Rough figures, taken from calculations and perturbed at random.

For reference, the approximate r2SCAN+rVV10 unrelaxed work of adhesion for Cu(111)/1L ZrS2 is about 1.17 J m-2.
Applied to Nb2CS2/1L antimonene, approximate r2SCAN+rVV10 gives the unrelaxed work of adhesion as about 0.04 J m-2.
The predicted unrelaxed W_sep for Fe in contact with a-SiO2 (remark: a learned potential made the glass), using approximate DFT (r2SCAN), is 1.85 J m-2.
In the case of Zr in contact with a-SiO2 (remark: a learned potential made the glass), the unrelaxed W_sep from approximate DFT (r2SCAN) is 2.72 J m-2.
Within approximate DFT (r2SCAN), the unrelaxed W_sep for crystalline Pt3Ta in contact with a-Al2O3, with 7 interfacial O atoms per nm² (remark: a learned potential made the glass) comes to 2.8 J m-2.
